Formula; Space group; Case; Functional; Remark; Result
Ca7BeSn2N8; P1, triclinic; (011) surface plane; ML-r²SCAN; -; E_surf 1.0 J m⁻²
Ag2GeTe2S; Pmn21; neutral S vacancy, S-rich; ML-r2SCAN+rVV10; -; defect formation enthalpy ΔH_f 1.5 eV
emplectite BiCuS2; -; (101) surface plane, from the bulk band edges; ML-r2SCAN+rVV10; -; ionization energy 4.7 eV
NaSbO3–YGa0.25Lu0.75O3 heterointerface (substrate: K0.5Ag0.5NbO3(001)); -; -; an ML model of a dielectric-dependent hybrid+SOC; this method failed a lab check; conduction-band offset (YGa0.25Lu0.75O3 minus NaSbO3) 3.9 eV